HfCa$_{6}$O$_{8}$ in Fm$\bar{3}$m, #225 by ML-PBE0 (remark: without LO-TO splitting) → maximum zone-center phonon frequency (no LO-TO splitting) 594 cm^-1